Estimated by a model fitted to DFT

Q: What does ML-HSE06 give for the W_Hf-V_Hf complex in hafnon (HfSiO4)?
A: The E_bind for neutral pair from neutral constituents (> 0 is attractive) is 4.61 eV.

Q: What does ML-HSE06 give for the Cd_Ga-Cr_i complex in GaP (remark: shallow levels aren't counted)?
A: The (+/0) donor level above the valence band is 0.6 eV.

Task: estimate the estimated HSE06 result for Nb on Si's site next to Si on N's site in β-Si3N4 (space group P63/m).
Answer: E_bind for neutral pair from neutral constituents (> 0 is attractive) 2.15 eV

Task: estimate the ML-estimated HSE06 result for the Ba_Zr-Ga_Zr complex in monoclinic ZrO2.
Answer: E_bind for neutral pair from neutral constituents (> 0 is attractive) 1.72 eV